Machine-learning estimates, not calculations

With estimated r2SCAN meta-GGA, we obtain for diffusion of As-site Si via As vacancies in ordered zinc-blende GaInAs2 (2+ charge state) a migration barrier of 2.08 eV.
Calculations on diffusion of O-site Br via O vacancies in tetragonal SnO (3+ charge state) with ML-r2SCAN meta-GGA yield a migration barrier of 1.59 eV.
With ML-predicted r2SCAN meta-GGA, we obtain for Ta_i diffusion in diamond-cubic Ge (neutral charge state) a migration barrier of 1.85 eV.
Calculations on Sb_i diffusion in garnet Al5Y3O12 (1- charge state) with ML-estimated HSE06 hybrid DFT yield a migration barrier of 0.69 eV.
With ML-estimated r2SCAN meta-GGA, we obtain for Ti_i diffusion in zinc-blende CdTe (neutral charge state) a migration barrier of 0.9 eV.
With surrogate r2SCAN meta-GGA, we obtain for diffusion of C-site Bi via C vacancies in diamond-cubic C (2- charge state) a migration barrier of 9.63 eV.
Calculations on diffusion of Ga-site Sr via Ga vacancies in zinc-blende GaSb (2+ charge state) with ML-HSE06 hybrid DFT yield a migration barrier of 2.01 eV.
Calculations on diffusion of Si-site Ca via Si vacancies in C54 TiSi2 with estimated r2SCAN meta-GGA yield a migration barrier of 1.73 eV.
Calculations on interstitial vanadium diffusion in diamond-cubic Si (1+ charge state) with ML-estimated r2SCAN meta-GGA yield a migration barrier of 1.42 eV.
With surrogate HSE06 hybrid DFT, we obtain for Nb_i diffusion in zinc-blende GaAs (1+ charge state) a migration barrier of 1.57 eV.
With ML-predicted HSE06 hybrid DFT, we obtain for N migration by the interstitial mechanism in HfZrO4 (Pc) (ordered ferroelectric, charge +5) a migration barrier of 1.26 eV.
Calculations on Sb_i diffusion in rutile GeO2 (3+ charge state) with ML-r2SCAN meta-GGA yield a migration barrier of 1.82 eV.
Calculations on Sc_i diffusion in anatase TiO2 (3+ charge state) with ML-estimated HSE06 hybrid DFT yield a migration barrier of 1.22 eV.
With estimated HSE06 hybrid DFT, we obtain for W migration by the interstitial mechanism in ZnTe (F-43m) (zinc-blende, charge +4) a migration barrier of 1.66 eV.
With ML-estimated r2SCAN meta-GGA, we obtain for Y_i diffusion in wurtzite ZnO (3+ charge state) a migration barrier of 1.13 eV.
With ML-estimated r2SCAN meta-GGA, we obtain for Al migration by the interstitial mechanism in Cu2O (Pn-3m) (cuprite, charge +1) a migration barrier of 0.71 eV.
Calculations on diffusion of F-site S via F vacancies in fluorite-type CaF2 (neutral charge state) with surrogate r2SCAN meta-GGA yield a migration barrier of 1.72 eV.
Calculations on Pt_i diffusion in θ-Al2O3 (1+ charge state) with surrogate HSE06 hybrid DFT yield a migration barrier of 0.65 eV.
Calculations on Zr_i diffusion in zinc-blende ZnS (1+ charge state) with ML-estimated r2SCAN meta-GGA yield a migration barrier of 1.26 eV.
With estimated r2SCAN meta-GGA, we obtain for Mo_i diffusion in zinc-blende ZnSe (2+ charge state) a migration barrier of 1.09 eV.
With ML-r2SCAN meta-GGA, we obtain for diffusion of O-site As via O vacancies in bixbyite In2O3 (1- charge state) a migration barrier of 2.83 eV.
Calculations on P migration by the interstitial mechanism in InGaZnO4 (P2/m) (ordered crystalline, charge +3) with ML-predicted r2SCAN meta-GGA yield a migration barrier of 1.68 eV.
Calculations on As_i diffusion in rhombohedral TaLiO3 (1- charge state) with estimated r2SCAN meta-GGA yield a migration barrier of 0.7 eV.
Calculations on Au migration by the interstitial mechanism in SiGe (F-43m) (ordered zinc-blende, charge 0) with ML-predicted HSE06 hybrid DFT yield a migration barrier of 0.53 eV.